Surrogate-model predictions

1. tetragonal indium bismuthide (001) on α-Pt<sub>2</sub>Si (101): ML-estimated r2SCAN+rVV10 interfacial work of separation 1.3 J/m2